Task: estimate the ML-r²SCAN+rVV10 result for Ba2Ag2Se3 [C2/m] (at 300 K).
Answer: isotopically pure lattice thermal conductivity 0.68 W/(m K)

Task: estimate the ML-DFT (r2SCAN) result for LiGeRhF6 [P-31c] (at 300 K).
Answer: isotopically pure lattice thermal conductivity 1.95 W/(m K)

Q: What does ML-DFT (r2SCAN) give for copper aluminum disulfide (CuAlS2) [I-42d]?
A: The mean lattice thermal conductivity with one isotope of each element at 300 K by the Boltzmann equation in r2SCAN is 7.4 W/(m K).

Task: estimate the ML-DFT (r2SCAN) result for Pb4SeS3 [P2/c] (at 300 K).
Answer: isotopically pure lattice thermal conductivity 1.14 W/(m K)

Task: estimate the ML-r²SCAN+rVV10 result for CaO8Tc2 [P-3m1].
Answer: mean lattice thermal conductivity with one isotope of each element at 300 K by the Boltzmann equation in r2SCAN 1.49 W/(m K)

Task: estimate the ML-r²SCAN+U result for CeO4Ru [C2/c] (at 300 K).
Answer: isotopically pure lattice thermal conductivity 8.0 W/(m K)

Task: estimate the ML-r²SCAN+rVV10 result for AsBeCdMgP [C2] (temperature: 300).
Answer: mean lattice thermal conductivity with one isotope of each element at 300 K by the Boltzmann equation in r2SCAN 3.3 W/(m K)

Q: What does ML-DFT (r2SCAN) give for potassium magnesium hydride (KMgH3) [Pnma]?
A: The mean lattice thermal conductivity with one isotope of each element at 300 K by the Boltzmann equation in r2SCAN is 5.9 W/(m K).

Task: estimate the ML-r²SCAN+rVV10 result for Ag2BaS4Sn [I222] (at 300 K).
Answer: isotopically pure lattice thermal conductivity 0.86 W/(m K)

Q: What does ML-DFT (r2SCAN) give for O3TaTl [P41212] (temperature: 300)?
A: The mean lattice thermal conductivity with one isotope of each element at 300 K by the Boltzmann equation in r2SCAN is 1.66 W/(m K).

Q: What does ML-DFT (r2SCAN) give for As4Si3 [P-43m] (temperature: 300)?
A: The mean lattice thermal conductivity with one isotope of each element at 300 K by the Boltzmann equation in r2SCAN is 21.9 W/(m K).

Task: estimate the ML-r²SCAN+rVV10 result for S4Sb2Zn [Cmcm] (at 300 K).
Answer: isotopically pure lattice thermal conductivity 1.47 W/(m K)

Task: estimate the ML-r²SCAN+U result for CoHf2O5 [Cmc21] (at 300 K).
Answer: isotopically pure lattice thermal conductivity 7.2 W/(m K)

Q: What does ML-DFT (r2SCAN) give for Ga2O9Y4 [P21/c]?
A: The mean lattice thermal conductivity with one isotope of each element at 300 K by the Boltzmann equation in r2SCAN is 2.34 W/(m K).

Task: estimate the ML-DFT (r2SCAN) result for In4SiSb2Se [I-42m].
Answer: mean lattice thermal conductivity with one isotope of each element at 300 K by the Boltzmann equation in r2SCAN 5.8 W/(m K)

Task: estimate the ML-DFT (r2SCAN) result for Na2BiSbO6 [P21/c] (at 300 K).
Answer: isotopically pure lattice thermal conductivity 4.5 W/(m K)

Q: What does ML-r²SCAN+rVV10 give for Ca2Sn4Te3Se3 [F-43m]?
A: The mean lattice thermal conductivity with one isotope of each element at 300 K by the Boltzmann equation in r2SCAN is 0.54 W/(m K).

Task: estimate the ML-r²SCAN+U result for Li4Mg8Be3O14 [P2] (at 300 K).
Answer: isotopically pure lattice thermal conductivity 9.4 W/(m K)

Task: estimate the ML-DFT (r2SCAN) result for AgSe3TlZn [Cm].
Answer: mean lattice thermal conductivity with one isotope of each element at 300 K by the Boltzmann equation in r2SCAN 1.29 W/(m K)

Q: What does ML-DFT (r2SCAN) give for MgDyLuTa2WN6 [C2221] (temperature: 300)?
A: The mean lattice thermal conductivity with one isotope of each element at 300 K by the Boltzmann equation in r2SCAN is 29.1 W/(m K).

Q: What does ML-r²SCAN+U give for FeO4Ru [I41md] (at 300 K)?
A: The isotopically pure lattice thermal conductivity is 15.2 W/(m K).

Q: What does ML-DFT (r2SCAN) give for Ag4Ba4HgTe8 [P1] (temperature: 300)?
A: The mean lattice thermal conductivity with one isotope of each element at 300 K by the Boltzmann equation in r2SCAN is 0.34 W/(m K).

Task: estimate the ML-DFT (r2SCAN) result for Ca3CdTe4 [P-43m].
Answer: mean lattice thermal conductivity with one isotope of each element at 300 K by the Boltzmann equation in r2SCAN 1.71 W/(m K)

Q: What does ML-DFT (r2SCAN) give for As4Ru [C2/c] (at 300 K)?
A: The isotopically pure lattice thermal conductivity is 20.3 W/(m K).